* AgSiSbO5 (C2/c): ML-r²SCAN shifted to the HSE06 gap long-wavelength birefringence 0.0257